Properties predicted by machine learning for real and hypothetical materials (not calculations)

Calculations on a (101̄4) slab of rhombohedral Co₃Fe₄ (R3̄m, rhombohedral) with ML-r²SCAN yield a surface energy γ of 2.71 J m⁻².
Calculations on a Ti₂InN(0001) [P6₃/mmc] contact on silver zinc tin sulfide (001) [I4̄2m] with ML-r2SCAN+rVV10 with HSE06 band edges (remark: this method failed a lab check) yield an electron injection barrier of 0.50 eV.
With ML-r²SCAN, we obtain for rhombohedral Sr₆CrIrN₆ (R3, rhombohedral) an E_form of -0.84 eV/atom.
With ML-r²SCAN, we obtain for the (210) surface of InScN2 (Pmc21) (from the bulk band edges) an ionisation energy of 4.88 eV.